At the ML-r²SCAN level, In3Pd2Sc3 (space group P-62m) shows an absorptive part of the interband relative permittivity at 5 eV of 8.34.

At the ML-r²SCAN level, W10Si3Zn3 (space group R-3m) shows an absorptive part of the interband relative permittivity at 5 eV of 13.7.

According to ML-r²SCAN, RhSc2Ge2 (space group C2/m) has an absorptive part of the interband relative permittivity at 5 eV of 9.7.

According to ML-r²SCAN, Al7Mg2Ba3 (space group R-3m) has an absorptive part of the interband relative permittivity at 5 eV of 3.72.

At the ML-r²SCAN level, Ti3Ag2Zn3 (space group Cmcm) shows an absorptive part of the interband relative permittivity at 5 eV of 7.92.

At the ML-r²SCAN level, PdYSi3 (space group I4mm) shows an absorptive part of the interband relative permittivity at 5 eV of 8.43.

At the ML-r²SCAN level, MoZr (space group Cmme) shows an absorptive part of the interband relative permittivity at 5 eV of 13.4.

According to ML-r²SCAN, HfAs4Ru (space group R-3) has an absorptive part of the interband relative permittivity at 5 eV of 14.1.

According to ML-r²SCAN, Au7SnAg2CuZn (space group P2_1/c) has an absorptive part of the interband relative permittivity at 5 eV of 4.76.

At the ML-r²SCAN level, YPd2 (space group Fmm2) shows an absorptive part of the interband relative permittivity at 5 eV of 7.70.

According to ML-r²SCAN, ZnY5 (space group P4/mmm) has an absorptive part of the interband relative permittivity at 5 eV of 4.22.

According to ML-r²SCAN, Zn4Mg3O2 (space group C2/m) has an absorptive part of the interband relative permittivity at 5 eV of 3.47.

At the ML-r²SCAN level, Au2Cr3 (space group Cmcm) shows an absorptive part of the interband relative permittivity at 5 eV of 7.65.

According to ML-r²SCAN, Hf4C2AlP (space group P-6m2) has an absorptive part of the interband relative permittivity at 5 eV of 8.9.

According to ML-r²SCAN, RhNbTa2 (space group P4_2/mmc) has an absorptive part of the interband relative permittivity at 5 eV of 11.5.

According to ML-r²SCAN, Co3Ga4Ge2 (space group P-62m) has an absorptive part of the interband relative permittivity at 5 eV of 15.0.

At the ML-r2SCAN+rVV10 level, La4SiBiS2 (space group P2/m) shows an absorptive part of the interband relative permittivity at 5 eV of 7.08.

At the ML-r²SCAN level, Ti2Ag3 (space group P4/nmm) shows an absorptive part of the interband relative permittivity at 5 eV of 7.37.

At the ML-r²SCAN level, SnNi22Hf9P6 (space group I4/mmm) shows an absorptive part of the interband relative permittivity at 5 eV of 9.1.

At the ML-r2SCAN+rVV10 level, YCu2GeTe4 (space group I-42m) shows an absorptive part of the interband relative permittivity at 5 eV of 8.9.

At the ML-r²SCAN level, GaIn2Ti5 (space group I4/mmm) shows an absorptive part of the interband relative permittivity at 5 eV of 9.3.

According to ML-r²SCAN, Sn2Zr (space group I4/mcm) has an absorptive part of the interband relative permittivity at 5 eV of 12.3.

At the ML-r²SCAN level, Zn2Ir4MgSi (space group P4/mmm) shows an absorptive part of the interband relative permittivity at 5 eV of 6.53.

According to ML-r²SCAN, Sc2Zr3Zn2 (space group C2/m) has an absorptive part of the interband relative permittivity at 5 eV of 6.25.

According to ML-r²SCAN, Sn2Be5Ir (space group Immm) has an absorptive part of the interband relative permittivity at 5 eV of 10.3.

According to ML-r²SCAN, IrNb2Ti (space group F-43m) has an absorptive part of the interband relative permittivity at 5 eV of 13.9.

At the ML-r²SCAN level, Ag2LiF4 (space group Fddd) shows an absorptive part of the interband relative permittivity at 5 eV of 0.94.

According to ML-r²SCAN, Sc2RhAu6 (space group C2/m) has an absorptive part of the interband relative permittivity at 5 eV of 8.11.

According to ML-r²SCAN, Co2CdSc6Zr2Mg (space group C2/m) has an absorptive part of the interband relative permittivity at 5 eV of 6.14.

According to ML-r²SCAN, Ca2Ir6Bi (space group P-3m1) has an absorptive part of the interband relative permittivity at 5 eV of 7.17.

At the ML-r²SCAN level, Ca3Si4NiRu4Rh2 (space group Pmc21) shows an absorptive part of the interband relative permittivity at 5 eV of 6.48.

According to ML-r²SCAN, Sr4CoRe8Si4Ni (space group P-3m1) has an absorptive part of the interband relative permittivity at 5 eV of 8.7.